Throughout this document, values are a machine-learned model's estimates of what the named functional would produce, not calculations or measurements. Some random noise has been added.

Within the ML-predicted hybrid DFT (HSE06) approximation, the binding energy (positive if they attract) (between neutral defects) for P on Te's site next to vanadium on Cd's site in zinc-blende CdTe (F-43m) takes the value 1.8 eV.
Modelling the Ta-Ta pair (Ta_Zn–Ta_i) in zinc-blende ZnS (F-43m) with ML-predicted hybrid DFT (HSE06), one finds that the complex binding energy (> 0 is attractive) for neutral pair from neutral constituents is about 2.5 eV.
Note that the ML-predicted hybrid DFT (HSE06) binding energy of the complex (positive = bound) for neutral defects for Ag_Ga-Ni_i in GaAs (gallium(III) arsenide) is 1.7 eV.
Note that the ML-predicted hybrid DFT (HSE06) binding energy of the complex (neutral defects, energy released on pairing) for the Sc-Na pair (Sc(C)–Na(C)) in cubic C (carbon) (Fd-3m) is 5.3 eV.
For the best-site segregation energy for an interface between W5Si3 (W5Si3 type) and Si(111) containing substitutional boron on the Si site (remark: an idealized interface), the ML-predicted DFT (r2SCAN) value is about -1.0 eV.
Using ML-predicted hybrid DFT (HSE06), we find that the capture energy (drop in energy on adding one neutral interstitial to the neutral cluster) for an extra manganese atom between lattice sites held at the vacancy-centred Be2V cluster in Ge is about 2.51 eV.
The binding energy (positive if they attract) (between neutral defects) for Cr(i)-Na(Ti) in rutile TiO2 (P42/mnm, no. 136), according to ML-predicted hybrid DFT (HSE06), is about 5.6 eV.
The ML-predicted DFT (r2SCAN) relaxed interfacial work of separation for Cu(111)/MoO2(010) (tugarinovite structure) with chromium at a coverage of 0.17 ML between film and substrate (remark: not checked against measurements) is 0.7 J m⁻².
Note that the ML-predicted DFT (r2SCAN) dopant segregation energy (best interface site relative to the semiconductor interior, negative if the interface is preferred) for the B_i defect sitting between the NbSi2 film and the Ge(110) surface (remark: an idealized interface) is about -3.5 eV.
Result for the Na(110)/N-terminated TaN(0001) (tungsten carbide structure) stack with boron at a dose of 1.0e15 cm^-2 between the layers (remark: not checked against measurements), ML-predicted DFT (r2SCAN) level, relaxed work of separation (impurity left on the energetically preferred surface): 1.3 J m⁻².
Note that the ML-predicted DFT (r2SCAN) relaxed work of separation for Bi(0001) on WO3(-101) (monoclinic tungsten trioxide structure) with an amount of sulfur equivalent to 1.83 ML trapped beneath the film (remark: not checked against measurements) is 0.3 J m⁻².
Q: What is the ML-predicted hybrid DFT (HSE06) binding energy E<sub>b</sub> (positive if bound) for neutral pair from neutral constituents for the B–Sb complex (B<sub>i</sub>–Sb<sub>Al</sub>) in rhombohedral LaAlO<sub>3</sub>? A: about 0.5 eV.
For a pair made of the vanadium interstitial and Si-site O in zinc-blende Si0.5Ge0.5 (an ordered alloy), the pairing energy (neutral pair from neutral constituents, positive if bound) expected from ML-predicted hybrid DFT (HSE06) is 2.6 eV.
